formula; symmetry; theory; remark; result
ScV2Ru5B2; Cmmm, no. 65; ML-r²SCAN; -; heat of formation -0.52 eV atom⁻¹
iridium(111)–SrO-terminated strontium titanate (001) interface; -; ML-r²SCAN+rVV10; this method failed a lab check; ideal work of separation (W_sep) 0.90 J/m2
Rb2Ga2P2O7; P-3m1; ML-r²SCAN; -; effective mass (holes) 3.8 m_0
Sc4Cu3Ga; R-3m, no. 166; ML-r²SCAN; -; heat of formation -0.37 eV atom⁻¹